Read every value below as a machine-learned estimate of what the stated method would give, not as a calculation or measurement. Some random noise has been added.

[estimated r²SCAN] The solute segregation energy (energy with the dopant at its preferred interface site less that with it in the semiconductor) for substitutional arsenic at an interface site in the EuSi2/SiGe(001) stack (remark: an idealized interface) is -0.59 eV.
Estimated dopant segregation energy (positive if the dopant prefers the semiconductor interior to every interface site) for substitutional zinc at an interface site in the Nb3Ge (A15)/Si(111) stack (remark: an idealized interface) (estimated r²SCAN): -1.9 eV.
Evaluating the segregation energy (minimum dopant energy over interface sites minus its energy within the semiconductor) for antimony substituting for Si in the interfacial region of IrGa (relaxed from COD 1523837)/Si(110) (remark: an idealized interface) with estimated r²SCAN gives about -1.08 eV.
Next is a single zirconium interstitial where RhGa (relaxed from COD 1540930) meets Si(111) (remark: an idealized interface), where estimated r²SCAN puts the interfacial segregation energy (energy at the preferred interface site, taking the semiconductor interior as zero) at -3.0 eV.
Checked the estimated r²SCAN segregation energy (best interface site versus semiconductor bulk, negative values favour pile-up) for substitutional arsenic on the Ge site sitting between the W2B film and the Ge(110) surface (remark: an idealized interface) and got -1.9 eV.
The estimated r²SCAN number for the segregation energy (final minus initial energy as the dopant leaves the semiconductor interior for the best interface site) of an interface between Sb and Si(110) containing a single copper interstitial (remark: an idealized interface) is about -1.2 eV.
The estimated r²SCAN value of the interface segregation energy (lowest-energy interface site minus semiconductor bulk site) for the Pt2Ge/Si(001) heterointerface hosting a single tungsten interstitial (remark: an idealized interface) is about -2.3 eV.
According to estimated r²SCAN, the segregation energy (final minus initial energy as the dopant leaves the semiconductor interior for the best interface site) for carbon at a site normally held by Si located at the SiGe(110)/Zr5Ge3 boundary (remark: an idealized interface) equals -2.34 eV.
Result for tellurium on a host lattice site in the interfacial region of CaPb3/Si(001) (remark: an idealized interface), estimated r²SCAN level, dopant segregation energy: -2.0 eV.
